Estimates for ideal, clean interfaces

estimated r2SCAN+rVV10 predicts that Zr(0001) on TiSi(210) (FeB structure) (remark: this method has passed no lab check, and failed one on pairs that react) has an interfacial work of separation of 3.4 J/m².
estimated r2SCAN+rVV10 gives hexagonal Ni3N (0001) on an orthorhombic HfTe5 (010) substrate an interfacial work of separation of 1.4 J/m².
estimated r2SCAN+rVV10 predicts that the interface between Pd (001) and La-terminated X1 oxyorthosilicate-type La2SiO5 (010) (remark: this method failed a lab check: a work of adhesion's change between two substrates) has an interfacial work of separation of 1.1 J/m².
estimated r2SCAN+rVV10 predicts that cubic Nb3Au (110) on a hexagonal Re (0001) substrate has an interfacial work of separation of 5.1 J/m².
estimated r2SCAN+rVV10 predicts that cubic BaSnO3 (100) on a cubic K3OI (100) substrate has an interfacial work of separation of 2.1 J/m².
estimated r2SCAN+rVV10 gives orthorhombic Nb2C (100) on a hexagonal PtSn (10-11) substrate an interfacial work of separation of 3.4 J/m².
estimated r2SCAN+rVV10 gives Cmcm Nb2B3(010) on P-421m BaSe3(001) (remark: this method failed a lab check: work of separation) an interfacial work of separation of 2.8 J/m².
estimated r2SCAN+rVV10 gives Pnma NaMgF3(010) on Pa-3 FeS2(100) an interfacial work of separation of 0.6 J/m².
estimated r2SCAN+rVV10 predicts that cubic LuRh2 (111) on a hexagonal BeO (10-10) substrate (remark: this method failed a lab check: work of separation) has an interfacial work of separation of 1.8 J/m².
estimated r2SCAN+rVV10 predicts that hexagonal TaGe2 (0001) on a cubic Al (111) substrate has an interfacial work of separation of 2.9 J/m².
estimated r2SCAN+rVV10 predicts that cubic IrAs3 (100) on a tetragonal Ba2ZnN2 (001) substrate has an interfacial work of separation of 1.3 J/m².
estimated r2SCAN+rVV10 gives rhombohedral As (0001) on a monoclinic LuNbO4 (110) substrate (remark: this method failed a lab check: work of separation) an interfacial work of separation of 0.5 J/m².
estimated r2SCAN+rVV10 predicts that Y(0001) on Pt-ended PtCoO2(0001) (delafossite structure) (remark: this method has passed no lab check, and failed one on pairs that react) has an interfacial work of separation of 5.9 J/m².
estimated r2SCAN+rVV10 gives cubic TbMg (100) on a tetragonal BaO2 (001) substrate (remark: this method failed a lab check: work of separation) an interfacial work of separation of 6.2 J/m².
estimated r2SCAN+rVV10 predicts that orthorhombic As2O5 (101) on a tetragonal SrAu2O4 (110) substrate has an interfacial work of separation of 1.5 J/m².
estimated r2SCAN+rVV10 predicts that the interface between Al3Sc (111) and orthorhombic perovskite-type LaScO3 (001) (remark: this method failed a lab check: a work of adhesion's change between two substrates) has an interfacial work of separation of 1.4 J/m².